Predictions of a model fitted to DFT for materials that may not exist (not first-principles results).

When the CoSi<sub>2</sub>(110)–monolayer WS<sub>2</sub> interface is calculated with ML-r2SCAN+rVV10, the rigid work of separation is 0.5 J/m^2.
When Rb<sub>5</sub>Nb<sub>3</sub>OF<sub>18</sub> (space group I4cm) is calculated with ML-r2SCAN, the effective mass of holes is 36 mₑ.
When monolayer WSSe (S side down) on In(101) is calculated with ML-r2SCAN+rVV10, the rigid work of separation is 0.4 J/m^2.
We ran ML-r2SCAN on Zn<sub>8</sub>Mo<sub>7</sub>WN<sub>16</sub> (space group P3) and found that its bulk modulus K is 244 GPa.